Calculated results with some random noise added

Crystal  Case  Functional  Remark  Result
zircon-type HfSiO<sub>4</sub>  N incorporated on the O sublattice paired with Ti incorporated on the Hf sublattice  approximate HSE  N_O–Ti_Hf(+5) may not be converged; the host may rearrange around N_O–Ti_Hf(+5); N_O(+5) may not be converged; the host may rearrange around N_O(+5)  pairing energy for Fermi level at the valence band maximum (isolated defects minus complex) -0.12 eV
wurtzite GaN  Fe incorporated on the Ga sublattice paired with P incorporated on the N sublattice  approximate HSE  -  pairing energy for neutral defects (isolated defects minus complex) 0.34 eV